Rough figures, taken from calculations and perturbed at random

{"formula": "monoclinic hafnium oxide", "case": "In(Hf)-N(O) complex", "xc": "approximate HSE06", "association energy (positive means attraction) for E_F at the CBM [eV]": 0.11}
{"formula": "corundum (alumina)", "case": "Ca(Al)-Zr(Al) complex", "xc": "approximate HSE06", "association energy (positive means attraction) for E_F at the CBM [eV]": -0.11}
{"formula": "silicon", "case": "Bi(Si)-Cl(i) complex", "xc": "approximate HSE06", "association energy (positive means attraction) for neutral pair from neutral constituents [eV]": 0.78}
{"formula": "gallium nitride", "case": "As(N)-P(N) complex", "xc": "approximate HSE06", "association energy (positive means attraction) for E_F at the VBM [eV]": 1.77}